Surrogate-model predictions

[ML-HSE06] polar orthorhombic HfO2, missing oxygen atom beside iron replacing a hafnium atom (remark: shallow levels aren't counted): thermodynamic charge transition level (-2/-4) from the valence band = 5.53 eV